a-NdO<sub>1.29</sub>N<sub>0.14</sub>/4H-SiC stack by ML-r2SCAN with hybrid band edges (remark: a learned potential made the glass; this method failed a lab check; 4f levels left out) -> conduction-edge offset (Nd<sub>1</sub>O<sub>1.29</sub>N<sub>0.14</sub> minus 4H-SiC) -0.24 eV
a-Nb<sub>0.9</sub>Zr<sub>0.1</sub>O<sub>2.45</sub>/GaN stack by ML-r2SCAN with hybrid band edges (remark: a learned potential made the glass; this method failed a lab check) -> conduction-edge offset (Nb<sub>0.9</sub>Zr<sub>0.1</sub>O<sub>2.45</sub> minus GaN) 0.80 eV
a-Be<sub>0.8</sub>Y<sub>0.2</sub>O<sub>1.1</sub>/InGaP<sub>2</sub> stack by ML-r2SCAN with hybrid band edges (remark: a learned potential made the glass; this method failed a lab check) -> conduction-edge offset (Be<sub>0.8</sub>Y<sub>0.2</sub>O<sub>1.1</sub> minus InGaP<sub>2</sub>) 2.72 eV
amorphous Hf0.7Zr0.3O1.45N0.36 on GaN by ML-r2SCAN with hybrid band edges (remark: a learned potential made the glass; this method failed a lab check) -> conduction-edge offset (Hf<sub>0.7</sub>Zr<sub>0.3</sub>O<sub>1.45</sub>N<sub>0.36</sub> minus GaN) 1.12 eV
amorphous Zr0.9Nb0.1O1.49N0.37 on GaN by ML-r2SCAN with hybrid band edges (remark: a learned potential made the glass; this method failed a lab check) -> conduction-edge offset (Zr<sub>0.9</sub>Nb<sub>0.1</sub>O<sub>1.49</sub>N<sub>0.37</sub> minus GaN) 0.65 eV
a-HfTiO<sub>4</sub>/GaSb stack by ML-r2SCAN with hybrid band edges (remark: a learned potential made the glass; this method failed a lab check) -> conduction-edge offset (HfTiO<sub>4</sub> minus GaSb) 1.29 eV
a-In<sub>0.5</sub>Si<sub>0.5</sub>O<sub>0.39</sub>N<sub>0.91</sub>/Ga<sub>2</sub>AsSb stack by ML-r2SCAN with hybrid band edges (remark: a learned potential made the glass; this method failed a lab check) -> conduction-edge offset (In<sub>0.5</sub>Si<sub>0.5</sub>O<sub>0.39</sub>N<sub>0.91</sub> minus Ga<sub>2</sub>AsSb) 0.47 eV
a-P<sub>0.6</sub>Mg<sub>0.4</sub>O<sub>1.9</sub>/InP stack by ML-r2SCAN with hybrid band edges (remark: a learned potential made the glass; this method failed a lab check) -> conduction-edge offset (P<sub>0.6</sub>Mg<sub>0.4</sub>O<sub>1.9</sub> minus InP) 4.47 eV
a-Si<sub>0.9</sub>Al<sub>0.1</sub>O<sub>1.95</sub>/ML WSe<sub>2</sub> stack by ML-r2SCAN with hybrid band edges (remark: a learned potential made the glass; this method failed a lab check) -> conduction-edge offset (Si<sub>0.9</sub>Al<sub>0.1</sub>O<sub>1.95</sub> minus WSe<sub>2</sub>) 2.22 eV
amorphous SiO2 on InGaAs2 by ML-r2SCAN with hybrid band edges, after melting in r2SCAN (remark: this method failed a lab check) -> conduction-edge offset (SiO<sub>2</sub> minus InGaAs<sub>2</sub>) 4.61 eV
a-Lu<sub>0.7</sub>Al<sub>0.3</sub>O<sub>1.5</sub>/GaN stack by ML-r2SCAN with hybrid band edges (remark: a learned potential made the glass; this method failed a lab check) -> conduction-edge offset (Lu<sub>0.7</sub>Al<sub>0.3</sub>O<sub>1.5</sub> minus GaN) 1.67 eV
amorphous Hf0.5Y0.5O1.5Rh0.17 on 4H-SiC by ML-r2SCAN with hybrid band edges (remark: a learned potential made the glass; this method failed a lab check) -> conduction-edge offset (Hf<sub>0.5</sub>Y<sub>0.5</sub>O<sub>1.5</sub>Rh<sub>0.17</sub> minus 4H-SiC) 0.14 eV
a-Hf<sub>0.5</sub>Sc<sub>0.5</sub>O<sub>1.5</sub>N<sub>0.17</sub>/Si stack by ML-r2SCAN with hybrid band edges (remark: a learned potential made the glass; this method failed a lab check) -> conduction-edge offset (Hf<sub>0.5</sub>Sc<sub>0.5</sub>O<sub>1.5</sub>N<sub>0.17</sub> minus Si) 1.35 eV
a-Y<sub>0.6</sub>Nb<sub>0.4</sub>O<sub>1.9</sub>/4H-SiC stack by ML-r2SCAN with hybrid band edges (remark: a learned potential made the glass; this method failed a lab check) -> conduction-edge offset (Y<sub>0.6</sub>Nb<sub>0.4</sub>O<sub>1.9</sub> minus 4H-SiC) -0.24 eV
amorphous Sc0.7Ca0.3O1.35 on InSb by ML-r2SCAN with hybrid band edges (remark: a learned potential made the glass; this method failed a lab check) -> conduction-edge offset (Sc<sub>0.7</sub>Ca<sub>0.3</sub>O<sub>1.35</sub> minus InSb) 3.26 eV
amorphous Er0.6Si0.4O1.7 on Si by ML-r2SCAN with hybrid band edges (remark: a learned potential made the glass; this method failed a lab check; 4f levels left out) -> conduction-edge offset (Er<sub>0.6</sub>Si<sub>0.4</sub>O<sub>1.7</sub> minus Si) 2.05 eV